Compound	Space group	Theory	γ_surf [J m-2]
(110) LaOF surface	F-43m, #216	ML-r²SCAN	0.84